# Neural-network predictions for known or invented materials (not first-principles results)

compound & space group & theory & estimated energy band gap [eV] \\
\hline
Sr3Ga3MoRh7O21 & Cmmm & ML-r2SCAN & 0.20 \\